ML-RPBE predicts that a (101)-oriented surface of La₄GeCo₃ [#11] has a N adsorption energy (RPBE) of -1.5 eV.

ML-PBEsol+SOC predicts that AlPdHf [#189] has a bulk resistivity at room temperature of 83 micro-ohm cm.

ML-r²SCAN with HSE06 band edges gives a ScCo contact to boron arsenide (110) (remark: this method failed a lab check) an electron injection barrier of 1.3 eV.

ML-r²SCAN+rVV10 predicts that a dilute Si solute in P [R-3m] has an E_sol relative to the pure solute element of 0.5 eV.

ML-r²SCAN+rVV10 gives tetragonal molybdenum dioxide (100) grown on tetragonal magnesium fluoride (110) (remark: this method failed a lab check) a work of separation (WoS) of 1.1 J/m^2.

ML-r²SCAN gives FOsAuGa₂ [#129] a bulk elastic modulus of 135 GPa.

ML-r²SCAN predicts that H and Te on each other's sites in ZnN2H4Te [P21] (charge: 0) has an antisite pair formation energy (nearby sites) of 3.3 eV.

ML-r²SCAN gives a dilute La impurity in bcc copper an E_sol relative to the pure solute element of 2.3 eV.

ML-r²SCAN+rVV10 predicts that amorphous As₇₃H₂₇ (density 2.066 g/cm³) (remark: a learned potential made the glass) has a Young modulus of 41 GPa.

ML-r²SCAN predicts that Ir₆V₂SrSe [#6] (remark: without LO-TO splitting) has a highest phonon wavenumber at q = 0 (without LO–TO splitting) of 322 cm^-1.

ML-r²SCAN gives RhAg₂Al₂Ca [#189] a bulk elastic modulus of 87 GPa.

ML-r²SCAN+rVV10 gives WCr₂Se₅ [#38] a plasma energy ħω_p of 0.9 eV.

ML-HSE06+SOC gives the Si₁₋ₓGeₓ (x = 0.90625)/In₀.₂₅Ga₀.₇₅As₀.₆₈₇₅P₀.₃₁₂₅ interface, (001) orientation, at the in-plane lattice constant of Si₀.₂₅Ge₀.₇₅ (remark: this method failed a lab check) a conduction-band offset (In₀.₂₅Ga₀.₇₅As₀.₆₈₇₅P₀.₃₁₂₅ minus Si₀.₀₉₃₇₅Ge₀.₉₀₆₂₅) of -0.1 eV.

ML-r²SCAN predicts that amorphous Si₀.₇Ta₀.₃O₁.₆₁₇N₀.₃₅₅ (remark: a learned potential made the glass) has a predicted gap with tail states of 2.7 eV.

ML-r²SCAN with hybrid band edges gives the 4H-SiC–a-AlO₀.₉₁N₀.₃₉ interface (remark: a learned potential made the glass; this method failed a lab check) a conduction-band offset (Al₁O₀.₉₁N₀.₃₉ minus 4H-SiC) of 0.6 eV.

ML-r²SCAN gives amorphous Si61W18B15Zr6 oxide (remark: a learned potential made the glass) a static relative permittivity ε_r of 5.1.

ML-r²SCAN predicts that amorphous Y51Al45Sc4 oxynitride with 32% N (remark: a learned potential made the glass) has a predicted gap with tail states of 3.0 eV.

ML-r²SCAN+rVV10 with HSE06 band edges predicts that CuPd (110) on top of baddeleyite-structured hafnium oxide (111) has an electron injection barrier of 2.2 eV.

ML-r²SCAN+rVV10 predicts that the palladium (110)/1L-MoSi₂N₄ contact has an unrelaxed work of separation W_sep of 0.7 J/m^2.

ML-r²SCAN gives PaRb₂I₅Cl [#107] an ε_inf of 3.6.

ML-r²SCAN with HSE06 band edges gives a magnesium dopant on a gallium site (Mg_Ga) in Ga₂SiSe [#122] (remark: further charges may be stable) an E(0/1-) - E_VBM of 0.5 eV.

ML-r²SCAN predicts that a (201̄)-oriented surface of AlAg₃Se₄ [#12] has a surface energy γ of 0.2 J/m^2.

ML-r²SCAN+rVV10 with HSE06 band edges predicts that a cubic argon (111)/α-CdP₂ (100) heterostructure has a valence-band offset (Ar minus CdP₂) of -6.3 eV.

ML-r²SCAN+rVV10 predicts that rhombohedral Sr₃P₂O₈ (0001) grown on monoclinic niobium diarsenide (001) (remark: this method failed a lab check) has a work of separation (WoS) of 1.0 J/m^2.